Machine-learning estimates for real and hypothetical materials (not simulated directly):

With ML-r²SCAN, we obtain for CaGdCuO3Cl (space group P4/nmm) (at 300 K) a lattice thermal diffusivity (D_lat) of 1.36 mm²/s.